Estimates, from a fitted model

ML-estimated thermal conductivity [W/(m K)]
Ho2Cd3FeS7 (holmium cadmium iron sulfide): 1.30
LaCdSe4 (lanthanum cadmium selenide) [P4/nbm]: 0.97
Na1.8Ge0.6Mo5.4Se6: 1.22
In0.19Ga0.81P [F-43m]: 21.6
RbTiAlSiO6: 2.60
Nd2C2O7: 1.50
Na9BTe6: 0.96
Rb0.4Tl0.6I (rubidium thallium iodide): 0.352
SrRh2(P2O7)2: 3.55
Cd0.83Mn0.17Te (cadmium manganese telluride) [F-43m]: 1.80
SrGd2Zr3O10 [P21/m]: 1.50
NbSAs: 6.6
ZnBiSeCl2 [Cmcm]: 0.69
PY(WO4)2: 4.23
CaMg(TiO3)2: 2.90
LaNaO6Si2: 2.22
Zr4.96Hf0.04ZnSb3 [P63/mcm]: 8.2
KZrCl5: 0.95
YbSiSe3: 1.29
RbPrGeSe4: 0.78
K3InP2 (potassium indium phosphide) [P21/c]: 1.47
Mn3Se2 (manganese selenide) [P-3m1]: 3.67
TaCl3O [Cmcm]: 1.12
diiron trisulfide [R-3c]: 4.81
Co0.84CuSn1.16S4 (cobalt copper tin sulfide) [Fd-3m]: 1.57
SrSbPbS3F: 0.72
Ce3Ge2Ir2S8Br7: 1.12
NaTi2GaO6: 3.18
Bi4GeTe4: 0.63
FeBi2S4 (iron bismuth sulfide): 1.09
LiY0.8Lu0.2F4 (lithium yttrium lutetium fluoride): 4.51
Cu3TaS3.9Se0.1: 3.39